None of the values below was calculated or measured; each is a machine-learned estimate of what the named method would yield. Some random noise has been added.

The binding energy (positive if they attract) (between neutral defects) that ML-predicted HSE06 assigns to the P(Ge)–La(Si) complex in zinc-blende GeSi (alloy in an ordered configuration) is about 2.07 eV.
Entry for an Al–Ru defect pair (Al_i–Ru_Ge) in zinc-blende SiGe (an ordered alloy): ML-predicted HSE06 pair binding energy (neutral pair from neutral constituents, positive means attraction) = 2.51 eV.
When the vacancy-dopant cluster S2Te2V in Si (remark: all defects neutral) is treated with ML-predicted HSE06, the total binding energy is about 11.3 eV.
The short answer is that the ML-predicted HSE06 binding energy (positive if they attract) (between neutral defects) for H on Si's site next to interstitial Na in diamond cubic Si (Fd-3m) is 2.28 eV.
Note that the ML-predicted HSE06 binding energy of the complex for neutral pair from neutral constituents (positive if bound) for Au on Si's site next to Ni on Si's site in zinc-blende SiGe (F-43m, an ordered alloy) is 0.9 eV.
Entry for Cd on Si's site next to interstitial Zr in zinc-blende SiGe (F-43m, an ordered alloy): ML-predicted HSE06 binding energy (positive if they attract) (between neutral defects) = 1.8 eV.
